ML-DFT (r2SCAN) gives amorphous cobalt-iron-hafnium-boron (39 at.% Co, 17 at.% Fe, 16 at.% Hf and 28 at.% B) (remark: a learned potential made the glass) a gravimetric density of 9.7 g/cc.
ML-r2SCAN+rVV10 gives amorphous germanium-tellurium-selenium-sulfur (15 at.% Ge, 14 at.% Te, 26 at.% Se and 45 at.% S) (remark: a learned potential made the glass) a gravimetric density of 3.6 g/cc.
ML-r2SCAN+rVV10 predicts that amorphous La-Y-Ba-O (cation ratio La:Y:Ba = 67:20:13) (remark: a learned potential made the glass) has a gravimetric density of 5.8 g/cc.
ML-DFT (r2SCAN) predicts that amorphous iron-aluminum-silicon (72 at.% Fe, 9 at.% Al and 19 at.% Si) (remark: a learned potential made the glass) has a gravimetric density of 6.6 g/cc.
ML-DFT (r2SCAN) predicts that amorphous Ni31Si56W13 (remark: a learned potential made the glass) has a gravimetric density of 7.4 g/cc.
ML-r2SCAN+rVV10 gives amorphous Zn-In-Sn-Ga-O (cation ratio Zn:In:Sn:Ga = 42:27:26:5) (remark: a learned potential made the glass) a gravimetric density of 6.3 g/cc.
ML-r2SCAN+rVV10 predicts that amorphous Zr60Bi24Ni9Ta7 oxide (remark: a learned potential made the glass) has a gravimetric density of 6.6 g/cc.
ML-r2SCAN+rVV10 gives amorphous Ba42.2Al11.9O17.4N28.4 (remark: a learned potential made the glass) a gravimetric density of 5.0 g/cc.
ML-r2SCAN+rVV10 gives amorphous Bi87Lu9Si4 oxide (remark: a learned potential made the glass) a gravimetric density of 8.3 g/cc.
ML-DFT (r2SCAN) gives amorphous tungsten-zirconium (76 at.% W and 24 at.% Zr) (remark: a learned potential made the glass) a gravimetric density of 14.9 g/cc.
ML-r2SCAN+rVV10 gives amorphous germanium-tellurium-selenium (25 at.% Ge, 14 at.% Te and 61 at.% Se) (remark: a learned potential made the glass) a gravimetric density of 4.4 g/cc.
ML-r2SCAN+rVV10 gives amorphous Sr53Ga47 oxide (remark: a learned potential made the glass) a gravimetric density of 4.7 g/cc.